According to ML-r²SCAN with hybrid band edges, a Si channel with an amorphous Ho$_{2}$Te$_{3}$ dielectric (remark: a learned potential made the glass; this method failed a lab check; 4f levels left out) has a CBO (barrier for electrons) of 1.2 eV.

According to ML-r2SCAN, Hf$_{5}$Rh$_{9}$Ge$_{7}$ (space group Amm2, no. 38) has an unscreened plasma frequency of 2.4 eV.

At the ML-r²SCAN+rVV10 with HSE06 band edges level, Fm-3m KBr(110) on Fm-3m Li2S(111) shows a valence band lineup (film measured from the substrate) of -1.4 eV.

According to ML-r²SCAN with HSE06 band edges, an O antisite on the Ti site in Ga$_{2}$Ti$_{2}$O$_{7}$ (space group P-1, no. 2) (remark: further charges may be stable) has a transition level ε(+/0) measured from the VBM of 1.6 eV.

At the ML-r²SCAN with HSE06 band edges level, Fe$_{3}$Ge/Ge(100) (remark: this method failed a lab check) shows a Schottky barrier height for electrons of 0.6 eV.

According to ML-r2SCAN, AgSrCaAu$_{2}$ (space group P4$_{2}$/mnm, no. 136) has a ρ(300 K) of 19 uOhm cm.

According to ML-DD-r²SCANH with spin-orbit coupling, C$_{10}$H$_{12}$N$_{2}$O (space group P-1, no. 2) has a predicted E$_{gap}$ of 5.3 eV.

According to ML-r²SCAN+rVV10, GeSe monolayer on a PdBi$_{2}$ electrode has a rigid work of separation of 0.4 J/m2.